These calculated values have been blurred a little, so none is exact

Within approximate DFT-HSE06, Sc_Hf–Al_Hf in o-hafnium oxide (Pca21) (remark: the host may rearrange around Al_Hf–Sc_Hf(0)) is found to have an E_b for neutral defects (positive means attraction) of 1.49 eV. Sc on Si's site next to Sc on Si's site in 4H-SiC (P63mc) was studied in approximate DFT-HSE06, where its (-/0) defect level above the top of the valence band equals 0.28 eV. H_i–Sn_Si in alpha-quartz silica (P3221) was studied in approximate DFT-HSE06, where its (0/+) defect level above the top of the valence band equals 4.37 eV. N_Si–N_Si in silicon was studied in approximate DFT-HSE06, where its E_b for p-type limit, E_F = E_v (positive means attraction) equals 1.7 eV. V_C–Sn_C in cubic diamond (carbon) was studied in approximate DFT-HSE06, where its (-/0) defect level above the top of the valence band equals 1.92 eV. Within approximate DFT-HSE06, H_i–v_Sr in tetragonal strontium titanate (remark: sensitive to the host's soft mode; the perfect host can distort, which the reference lacks; the host may rearrange around v_Sr–H_i(+1); the host may rearrange around v_Sr(0)) is found to have an E_b for v_Sr[0] + H_i[+] ⇌ (v_Sr–H_i)[+] (positive means attraction) of 1.05 eV. Within approximate DFT-HSE06, v_Ga–Mg_Ga in gallium arsenide (remark: Mg_Ga–v_Ga(0) can rearrange into a lower defect; the host may rearrange around Mg_Ga–v_Ga(0); Mg_Ga–v_Ga can rearrange into a lower defect; v_Ga can rearrange into a lower defect) is found to have an E_b for Mg_Ga[-] + v_Ga[0] + h⁺ ⇌ (Mg_Ga–v_Ga)[0] (positive means attraction) of 0.9 eV. Within approximate DFT-HSE06, Li_Ga–Fe_Ga in monoclinic gallium oxide is found to have an E_b for neutral defects (positive means attraction) of 0.64 eV. F_O–F_O in bixbyite indium oxide was studied in approximate DFT-HSE06, where its E_b for neutral defects (positive means attraction) equals -0.51 eV. V_Ge–Si_Ge in rutile germanium dioxide was studied in approximate DFT-HSE06 (remark: Si_Ge–v_Ge(+2) can rearrange into a lower defect; the host may rearrange around Si_Ge–v_Ge(0); Si_Ge–v_Ge can rearrange into a lower defect), where its (0/2+) defect level above the top of the valence band equals -0.12 eV. Mg_Si–C_N in β-silicon nitride was studied in approximate DFT-HSE06 (remark: C_N–Mg_Si can rearrange into a lower defect), where its E_b for E_F = E_v + E_g/2 (positive means attraction) equals -1.62 eV. V_Al–F_O in rhombohedral lanthanum aluminate (R-3c) was studied in approximate DFT-HSE06 (remark: the host may rearrange around F_O–v_Al(0)), where its E_b for neutral defects (positive means attraction) equals 4.46 eV. Within approximate DFT-HSE06, Y_Hf–P_Si in zircon-type hafnium silicate is found to have an E_b for P_Si[-] + Y_Hf[-] ⇌ (P_Si–Y_Hf)[2-] (positive means attraction) of -0.63 eV. Within approximate DFT-HSE06, Ca_Al–C_Al in α-alumina is found to have a (3-/2-) defect level above the top of the valence band of 6.04 eV. O_i–S_Ge in germanium was studied in approximate DFT-HSE06, where its E_b for S_Ge[+] + O_i[0] ⇌ (S_Ge–O_i)[+] (positive means attraction) equals 0.56 eV. Within approximate DFT-HSE06, v_Se–In_Zn in zinc selenide is found to have an E_b for p-type limit, E_F = E_v (positive means attraction) of -1.17 eV.